At the ML-r2SCAN with HSE06 band edges level, 3C-SiC (110) contacted by Hf2Cu (remark: this method failed a lab check) shows an E_c − E_F at the interface of 0.38 eV.
According to ML-r2SCAN with HSE06 band edges, Y2Au on ZnO(000-1) (remark: this method failed a lab check) has an E_c − E_F at the interface of -0.08 eV.
According to ML-r2SCAN with HSE06 band edges, BeTe (110) contacted by YPd3 (remark: this method failed a lab check) has an E_c − E_F at the interface of 1.68 eV.
According to ML-r2SCAN with HSE06 band edges, ZnTe (110) contacted by Zr6FeAl2 (remark: this method failed a lab check) has an E_c − E_F at the interface of 0.83 eV.
According to ML-r2SCAN with HSE06 band edges, ZnO (10-10) contacted by VPd3 (remark: this method failed a lab check) has an E_c − E_F at the interface of -0.13 eV.
According to ML-r2SCAN with HSE06 band edges, InGaP2 (001) contacted by LaZn5 (remark: this method failed a lab check) has an E_c − E_F at the interface of 0.54 eV.
At the ML-r2SCAN with HSE06 band edges level, 4H-SiC (0001) contacted by CoSb (remark: this method failed a lab check) shows an E_c − E_F at the interface of 1.10 eV.
At the ML-r2SCAN with HSE06 band edges level, O-terminated diamond (111) contacted by ScB12 (remark: this method failed a lab check) shows an E_c − E_F at the interface of 3.18 eV.
According to ML-r2SCAN with HSE06 band edges, AlGaAs2 (001) contacted by NbNi3 (remark: this method failed a lab check) has an E_c − E_F at the interface of 0.95 eV.
According to ML-r2SCAN with HSE06 band edges, VSn2 on CdS(0001) (remark: this method failed a lab check) has an E_c − E_F at the interface of 0.05 eV.
At the ML-r2SCAN with HSE06 band edges level, diamond (100) contacted by Ir (remark: this method failed a lab check) shows an E_c − E_F at the interface of 4.55 eV.
At the ML-r2SCAN with HSE06 band edges level, InAlAs2 (001) contacted by ScNiGa2 (remark: this method failed a lab check) shows an E_c − E_F at the interface of 0.37 eV.